| formula | symmetry | theory | result |
|---|---|---|---|
| BiZrO2N | Pnma | ML-r2SCAN | clamped-ion dielectric permittivity ε(∞) 7.25 |
| CaCuO2 | Cmcm | ML-PBEsol+U | clamped-ion dielectric permittivity ε(∞) 6.04 |
| Al3CuNaSnTe7 | R-3 | ML-r2SCAN | clamped-ion dielectric permittivity ε(∞) 8.6 |
| AgCu2PS4 | I-42m | ML-r2SCAN | high-frequency dielectric constant ε_∞ (r2SCAN) 7.95 |
| ZnNi3O4 | Ama2 | ML-PBEsol+U | clamped-ion dielectric permittivity ε(∞) 6.52 |
| BaN4WZn2 | P-1 | ML-r2SCAN | clamped-ion dielectric permittivity ε(∞) 5.97 |
| N3SbSr2 | Cmc21 | ML-r2SCAN | clamped-ion dielectric permittivity ε(∞) 5.28 |
| AgNa2Sc3Se6 | P-31m | ML-r2SCAN | high-frequency dielectric constant ε_∞ (r2SCAN) 7.38 |